Estimated by a model fitted to DFT

Task: estimate the ML-r2SCAN+rVV10 result for niobium nitride (100) (Fm-3m) on a HgCdO2(11-1) (C2/m) substrate (remark: this method failed a lab check: work of separation).
Answer: work of separation 2.5 J/m²

Task: estimate the ML-r2SCAN+rVV10 result for I41/amd YPO4(110) on Pm-3m BaZrO3(100).
Answer: work of separation 1.1 J/m²

Task: estimate the ML-r2SCAN+rVV10 result for osmium(0001)/indium oxide (01−12) (corundum structure) (remark: this method failed a lab check: a work of adhesion's change between two substrates).
Answer: work of separation 2 J/m²

Task: estimate the ML-r2SCAN+rVV10 result for Cu3Sn(100) (Pmmn) on a silver aluminum telluride (101) (I-42d) substrate (remark: this method failed a lab check: work of separation).
Answer: work of separation 0.9 J/m²

Task: estimate the ML-r2SCAN+rVV10 result for yttrium disilicide (103) (I41/amd) on a Ho2O2Se(0001) (P-3m1) substrate (remark: this method failed a lab check: work of separation).
Answer: work of separation 1.1 J/m²

Task: estimate the ML-r2SCAN+rVV10 result for Nb3B2(100) (P4/mbm) on a zinc sulfide (110) (F-43m) substrate (remark: this method failed a lab check: work of separation).
Answer: work of separation 2.1 J/m²

Task: estimate the ML-r2SCAN+rVV10 result for LiPd(10-11) (P-6m2) on a titanium(10-11) (P63/mmc) substrate.
Answer: work of separation 3.3 J/m²

Q: What does ML-r2SCAN+rVV10 give for Fddd TiGe2(001) on R-3 CaPtF6(01-12) (remark: this method failed a lab check: work of separation)?
A: The work of separation is 2 J/m².

Q: What does ML-r2SCAN+rVV10 give for titanium disulfide (0001) (P-3m1) on a sodium bromide (100) (Fm-3m) substrate?
A: The work of separation is 0.2 J/m².

Task: estimate the ML-r2SCAN+rVV10 result for ditantalum silicide (101) (I4/mcm) on a titanium monoxide (20-1) (C2/m) substrate.
Answer: work of separation 2.7 J/m²

Q: What does ML-r2SCAN+rVV10 give for P-3m1 Sc2C(01-11) on Cmcm Nb2B3(010)?
A: The work of separation is 4.1 J/m².

Q: What does ML-r2SCAN+rVV10 give for Pnma Pt2Ge3(100) on I41/amd MoB(001)?
A: The work of separation is 2.9 J/m².

Q: What does ML-r2SCAN+rVV10 give for FeNi3(110) (Pm-3m) on a tantalum diboride (10-11) (P6/mmm) substrate?
A: The work of separation is 3.8 J/m².

Task: estimate the ML-r2SCAN+rVV10 result for gallium(III) selenide (010) (Cc) on a sodium lutetium sulfide (10-14) (R-3m) substrate.
Answer: work of separation 0.6 J/m²

Q: What does ML-r2SCAN+rVV10 give for Ni(001) on RuSi(110) (caesium chloride structure) (remark: this method has passed no lab check, and failed one on pairs that react)?
A: The work of separation is 4.2 J/m².

Q: What does ML-r2SCAN+rVV10 give for cobalt(100) (Fm-3m) on a GeAsSe(001) (Pnna) substrate (remark: this method failed a lab check: work of separation)?
A: The work of separation is 2 J/m².

Q: What does ML-r2SCAN+rVV10 give for dihafnium silicide (211) (I4/mcm) on a phosphorus(010) (Cmce) substrate (remark: this method failed a lab check: work of separation)?
A: The work of separation is 2.1 J/m².

Q: What does ML-r2SCAN+rVV10 give for dysprosium dihydride (110) (Fm-3m) on a platinum(100) (Fm-3m) substrate?
A: The work of separation is 3.6 J/m².

Q: What does ML-r2SCAN+rVV10 give for zirconium nitride (100) (Fm-3m) on a praseodymium oxytelluride (103) (I4/mmm) substrate (remark: this method failed a lab check: work of separation)?
A: The work of separation is 1.3 J/m².

Q: What does ML-r2SCAN+rVV10 give for tricalcium tungstate (10-1) (P21/c) on a lanthanum scandate (001) (Pnma) substrate?
A: The work of separation is 2.8 J/m².

Task: estimate the ML-r2SCAN+rVV10 result for Zr3O(10-11) (R-3c) on a molybdenum monocarbide (11-20) (P-6m2) substrate.
Answer: work of separation 4.8 J/m²

Q: What does ML-r2SCAN+rVV10 give for Fm-3m PtSn2(110) on Pnma Sb2S3(100) (remark: this method failed a lab check: work of separation)?
A: The work of separation is 0.4 J/m².

Q: What does ML-r2SCAN+rVV10 give for Cmcm CaAg(010) on Imm2 SrSi6N8(010) (remark: this method failed a lab check: work of separation)?
A: The work of separation is 1.9 J/m².

Q: What does ML-r2SCAN+rVV10 give for BiAlO3(11-20) (R3c) on a GaO2H(100) (Pnma) substrate?
A: The work of separation is 1.6 J/m².

Q: What does ML-r2SCAN+rVV10 give for YAg(100) (Pm-3m) on an aluminum nitride (10-10) (P63mc) substrate (remark: this method failed a lab check: work of separation)?
A: The work of separation is 2.2 J/m².

Task: estimate the ML-r2SCAN+rVV10 result for dysprosium dihydride (111) (Fm-3m) on a potassium antimonide (10-10) (P63/mmc) substrate (remark: this method failed a lab check: work of separation).
Answer: work of separation 0.4 J/m²

Q: What does ML-r2SCAN+rVV10 give for molybdenum monocarbide (10-10) (P-6m2) on an AgLaOS(001) (P4/nmm) substrate (remark: this method failed a lab check: work of separation)?
A: The work of separation is 1.9 J/m².

Task: estimate the ML-r2SCAN+rVV10 result for molybdenum dioxide (100) (P42/mnm) on a beryllium silicon nitride (100) (Pna21) substrate (remark: this method failed a lab check: work of separation).
Answer: work of separation 2.1 J/m²

Task: estimate the ML-r2SCAN+rVV10 result for tantalum trisulfide (10-2) (P21/m) on a titanium monoxide (20-1) (C2/m) substrate.
Answer: work of separation 1.6 J/m²

Task: estimate the ML-r2SCAN+rVV10 result for CuRhO2(10-11) (R-3m) on a silicon diselenide (010) (Ibam) substrate.
Answer: work of separation 0.4 J/m²

Q: What does ML-r2SCAN+rVV10 give for zirconium diboride (0001) (P6/mmm) on a palladium silicide (11-21) (P-62m) substrate?
A: The work of separation is 4.1 J/m².

Q: What does ML-r2SCAN+rVV10 give for Ti5Te4(110) (I4/m) on a xenon(110) (Fm-3m) substrate (remark: this method failed a lab check: work of separation)?
A: The work of separation is 0.2 J/m².